Neural-network predictions (not calculations):

1. GaGe3Ta (space group P21212): ML-DFT-r2SCAN phonon contribution to the Helmholtz free energy (T = 600 K) -155 meV per atom
2. Ba2GdAsO6 (space group P21/c): ML-DFT-r2SCAN phonon contribution to the Helmholtz free energy (T = 600 K) -83 meV per atom
3. AlCuGeSe4 (space group I-4): ML-DFT-r2SCAN phonon contribution to the Helmholtz free energy (T = 600 K) -160 meV per atom
4. BaSrMgSbP (space group Cmc21): ML-r²SCAN+rVV10 phonon contribution to the Helmholtz free energy (T = 600 K) -185 meV per atom